Machine-learning estimates, not calculations

monoclinic HfO2 in P21/c, Lu on Hf's site next to O on Hf's site
functional: ML-HSE06
binding energy (positive if they attract) (Lu_Hf(-1) + O_Hf(-4) → Lu_Hf–O_Hf(-5)): -0.34 eV